# Values estimated by a neural network for possibly hypothetical materials (not calculations)

Q: What does ML-r2SCAN meta-GGA give for Sr2PtSnO6 (strontium platinum tin oxide) (C2/m, No. 12)?
A: The hole effective mass is 2.04 m_e.

Q: What does ML-r2SCAN meta-GGA give for the (11-20) surface of Ta3C2S2 (P-3m1)?
A: The work function Φ is 4.51 eV.

Q: What does ML-HSEsol give for ErAg16In15Se16S16 (C2) (remark: 4f levels left out)?
A: The estimated band gap Eg is 1.31 eV.

Q: What does ML-r2SCAN meta-GGA give for Au3Ru2Ga4Rb2Fr (P4/mmm, No. 123)?
A: The incompressibility is 30.0 GPa.

Task: estimate the ML-r2SCAN meta-GGA result for Mg2Al6Fe9Bi2C3O12 (P-3m1).
Answer: E_form -1.70 eV/atom

Q: What does ML-r2SCAN+U give for the (111) surface plane of ZnNi2F6 (zinc nickel fluoride) (P42/mnm, No. 136)?
A: The surface energy σ is 0.83 J m⁻².

Task: estimate the ML-r2SCAN meta-GGA result for the a-SiO2/a-HfO2 interface with Ga–B oxide interlayer (cation ratio 75:25) (remark: a learned potential made the glass; this method failed a lab check; the HfO2 is largely crystalline).
Answer: ΔVt 0.097 V

Q: What does ML-r2SCAN+rVV10 give for the (001) surface plane of AgSr2ReO6 (silver strontium rhenium oxide) (I4/m, No. 87)?
A: The surface energy σ is 1.01 J m⁻².

Task: estimate the ML-r2SCAN+rVV10 with HSE06 band edges result for Fm-3m RbCl(110) with an I4/mmm MoSi2(001) overlayer (remark: this method failed a lab check).
Answer: Schottky barrier to the conduction band 2.72 eV

Q: What does ML-r2SCAN+rVV10 with HSE06 band edges give for monolayer GaS on Pt(100) (remark: this method failed a lab check)?
A: The Schottky barrier to the conduction band is 1.11 eV.

Q: What does ML-r2SCAN+rVV10 give for Pm-3m BaNbO3(100) with a Fm-3m Rh2P(100) overlayer (remark: this method failed a lab check)?
A: The work of separation W_sep is 3.30 J m⁻².

Q: What does ML-r2SCAN meta-GGA give for a film of TiY on HfSiO4 (remark: a learned potential made the glass)?
A: The unrelaxed work of separation is 3.07 J m⁻².

Task: estimate the ML-r2SCAN+U result for AcCu7W8O32 (actinium copper tungsten oxide) (C2, No. 5).
Answer: E_form -1.87 eV/atom

Q: What does ML-r2SCAN+rVV10 give for amorphous Ge9Sb27Se64 (remark: a learned potential made the glass)?
A: The modulus of elasticity is 17.6 GPa.

Task: estimate the ML-r2SCAN meta-GGA result for In7RuHfO8 (F-43m).
Answer: incompressibility 119 GPa

Task: estimate the ML-r2SCAN meta-GGA result for a (10-1)-oriented GaSbO2 surface (Cm, No. 8).
Answer: work function Φ 4.36 eV

Q: What does ML-r2SCAN+D3 give for amorphous Ga19Ge25Te47Se9 (remark: a learned potential made the glass)?
A: The estimated gap without tail states is 1.17 eV.

Task: estimate the ML-r2SCAN+rVV10 result for bilayer InTe2 (remark: this method failed a lab check).
Answer: ideal work of separation 0.337 J m⁻²

Q: What does ML-r2SCAN meta-GGA give for amorphous Fe82Hf12P6 (remark: a learned potential made the glass)?
A: The mass density (ρ) is 8.81 g/cm³.

Q: What does ML-r2SCAN meta-GGA give for Mg9Mn3Si2Ge6Ru8 (Amm2, No. 38)?
A: The incompressibility is 121 GPa.

Task: estimate the ML-r2SCAN with HSE06 band edges result for a vacancy on the O sublattice (V(O)) in Zn3SeSO9 (C2, No. 5) (in the growth that favours it most) (remark: further charges may be stable).
Answer: formation energy with the Fermi level at midgap 1.17 eV

Q: What does ML-HSE06 + spin-orbit coupling give for AlAs/Hg0.4375Zn0.5Mg0.0625S0.875Te0.125 on InP(001) (remark: this method failed a lab check)?
A: The band offset CBM(Hg0.4375Zn0.5Mg0.0625S0.875Te0.125) − CBM(AlAs) is -0.81 eV.

Task: estimate the ML-r2SCAN+rVV10 result for C15H18ClNO2 (P-1, No. 2).
Answer: me* 7.7 m_e

Q: What does ML-r2SCAN+rVV10 give for P63/mmc Hf2S(0001) with an Imma Zn2SnO4(010) [spinel (110)] overlayer, lattice match 4 (remark: this method failed a lab check)?
A: The work of separation W_sep is 5.04 J m⁻².

Q: What does ML-r2SCAN meta-GGA give for Bi12CeO20 (bismuth cerium oxide) (I23, No. 197)?
A: The average linear thermal expansivity at T = 300 K is 15.7 ppm/K.

Task: estimate the ML-r2SCAN+rVV10 with HSE06 band edges result for R3c LiNbO3(11-20) with a Pnma IrSi(010) overlayer (remark: this method failed a lab check).
Answer: Schottky barrier to the conduction band 0.76 eV

Task: estimate the ML-HSE06 + spin-orbit coupling result for the ZnSeTe (Te fraction 0.3125)/In0.625Al0.1875Ga0.1875P heterojunction on Zn0.3125Mg0.6875S(001) (remark: this method failed a lab check).
Answer: band offset CBM(In0.625Al0.1875Ga0.1875P) − CBM(ZnSe0.6875Te0.3125) -0.04 eV

Task: estimate the ML-r2SCANh result for Ta8Cd5Ni5O30 (tantalum cadmium nickel oxide) (P-3m1, No. 164).
Answer: high-frequency dielectric constant ε∞ 4.68

Q: What does ML-r2SCAN+rVV10 give for the (105) surface of BaCd2Sb2 (I4/mmm)?
A: The surface energy σ is 0.52 J m⁻².

Task: estimate the ML-r2SCAN meta-GGA result for a (210)-oriented Cs2WO6Te surface (P213, No. 198).
Answer: surface energy σ 0.30 J m⁻²

Q: What does ML-r2SCAN meta-GGA give for a film of crystalline Sn3NbN4 on Al2O3 (remark: a learned potential made the glass; this method failed a lab check)?
A: The effective metal work function is 4.07 eV.

Q: What does an ML model of a dielectric-dependent hybrid + spin-orbit coupling give for the β-(In0.125Ga0.875)2O3/β-Al1.25In0.25Ga0.5O3 heterojunction on β-AlIn0.5Ga0.5O3(−201) (remark: this method failed a lab check)?
A: The band offset CBM(β-Al1.25In0.25Ga0.5O3) − CBM(β-In0.25Ga1.75O3) is 0.74 eV.